Within ML-r²SCAN, Zr3Au on AlP(001) is found to have an interface energy E_int of -0.05 J/m2.